Rough figures, taken from calculations and perturbed at random.

Approximate r2SCAN+rVV10 with HSE06 band edges predicts the electron barrier from the lower sheet into the upper for a vertical BiOCl/GeSe heterostructure of monolayers to be about -1.79 eV.
In the case of WTe2 on WS2, the electron barrier from the lower sheet into the upper from approximate r2SCAN+rVV10 with HSE06 band edges is about -0.13 eV.
The electron barrier from the lower sheet into the upper obtained with approximate r2SCAN+rVV10 with HSE06 band edges for a vertical MoTeSe/PbI2 heterostructure of monolayers is about -0.3 eV.
The value we adopt for the approximate r2SCAN+rVV10 with HSE06 band edges electron barrier from the lower sheet into the upper of a vertical WS2/BiTeCl heterostructure of monolayers is about 1.3 eV.
The approximate r2SCAN+rVV10 with HSE06 band edges functional places the electron barrier from the lower sheet into the upper for a vertical antimonene/BiOBr heterostructure of monolayers (remark: unreliable, as it has next to no gap) at about 1.32 eV.
With approximate r2SCAN+rVV10 with HSE06 band edges, the electron barrier from the lower sheet into the upper for a vertical BN/ZrSSe heterostructure of monolayers is 3.88 eV.
Evaluating the electron barrier from the lower sheet into the upper for a vertical GaTe/BiTeI heterostructure of monolayers with approximate r2SCAN+rVV10 with HSE06 band edges gives 1.6 eV.
For a vertical PtSSe/PtSe2 heterostructure of monolayers, the approximate r2SCAN+rVV10 with HSE06 band edges electron barrier from the lower sheet into the upper is about 0.27 eV.
The electron barrier from the lower sheet into the upper for a vertical ZrS3/SnS2 heterostructure of monolayers, according to approximate r2SCAN+rVV10 with HSE06 band edges, is 0.19 eV.
Within approximate r2SCAN+rVV10 with HSE06 band edges, the electron barrier from the lower sheet into the upper for a vertical MoSeTe/MoSe2 heterostructure of monolayers comes to about -0.14 eV.
Note that the approximate r2SCAN+rVV10 with HSE06 band edges electron barrier from the lower sheet into the upper for a vertical MoSeS/MoS2 heterostructure of monolayers is -0.45 eV.
The approximate r2SCAN+rVV10 with HSE06 band edges prediction for the electron barrier from the lower sheet into the upper of a vertical antimonene/MoS2 heterostructure of monolayers is 0.46 eV.
Evaluating the electron barrier from the lower sheet into the upper for GaSe on PtSeTe with approximate r2SCAN+rVV10 with HSE06 band edges gives about 0.89 eV.
Turning to LaOBr on MoS2, the approximate r2SCAN+rVV10 with HSE06 band edges electron barrier from the lower sheet into the upper amounts to 0.91 eV.
Estimated electron barrier from the lower sheet into the upper for a vertical phosphorene/antimonene heterostructure of monolayers (approximate r2SCAN+rVV10 with HSE06 band edges): -0.5 eV.
Result for a vertical HfSSe/CdI2 heterostructure of monolayers, approximate r2SCAN+rVV10 with HSE06 band edges level, electron barrier from the lower sheet into the upper: -1.24 eV.
For a vertical In2Se3-tet/ZrSeS heterostructure of monolayers, approximate r2SCAN+rVV10 with HSE06 band edges gives the electron barrier from the lower sheet into the upper as 0.86 eV.
Density functional theory with approximate r2SCAN+rVV10 with HSE06 band edges puts the electron barrier from the lower sheet into the upper for a vertical MoSTe/MoS2 heterostructure of monolayers at 0.85 eV.
